A fitted model's guesses for real and hypothetical materials.

Zn$_{x}$Cd$_{1-x}$Se (x = 0.1875)–Zn$_{x}$Mg$_{1-x}$Se (x = 0.375) heterointerface on a (001) InP substrate by ML-HSE06 + spin-orbit coupling (remark: this method failed a lab check) -> electron barrier from the first layer into the second 0.94 eV
HgAsN$_{3}$ (#156) by ML-r²SCAN -> electronic permittivity by r2SCAN 6.09
Ga (010)–rutile-structured GeO$_{2}$ (100) interface by ML-r2SCAN+rVV10 (remark: this method failed a lab check) -> work of separation 0.85 J/m²
NiSe2Gd4 (Fd-3m) by ML-r²SCAN -> predicted band gap 0.00 eV
P42/mnm GeO2(100) on Cmc21 Ag2GeS3(010) by ML-r2SCAN+rVV10 with HSE06 band edges -> valence offset (film less substrate) -2.98 eV
amorphous Si97La3 oxide by ML-r²SCAN (remark: a learned potential made the glass) -> static dielectric constant 4.16
W (110)–Ti-terminated PbTiO$_{3}$ (100) interface by ML-r2SCAN+rVV10 with HSE06 band edges -> electron barrier 0.41 eV
Au$_{4}$TeO$_{3}$ (#215), O$_{\mathrm{i}}$ migration, path: the easiest by ML-HSE06 on a learned potential's paths -> migration barrier 0.74 eV